Machine-learning estimates, not calculations

crystal & theory & remark & separation work [J/m^2] \\
\hline
Rb2TeCl6 (111)/Cu2O (111) junction & estimated r2SCAN+rVV10 & - & 0.58 \\
Fm-3m Ni(111) on Pa-3 ZnSe2(100) & estimated r2SCAN+rVV10 & this method failed a lab check: work of separation & 2.04 \\